Machine-learning estimates, not calculations

Ba (110) bonded to Pb-terminated PbTiO3 (100); estimated r2SCAN+rVV10 (remark: this method failed a lab check: a work of adhesion's change between two substrates); work of separation W_sep: 0.88 J/m2